Cu alloyed with H (T = 500 K) by ML-DFT-r2SCAN => grain boundary segregation free energy -0.22 eV
Ta alloyed with Br (T = 800 K) by ML-DFT-r2SCAN => grain boundary segregation free energy -1.53 eV
Hg in Al at 550 K by ML-DFT-r2SCAN => grain boundary segregation free energy -0.44 eV
Pt alloyed with Nb (T = 450 K) by ML-DFT-r2SCAN => grain boundary segregation free energy -0.08 eV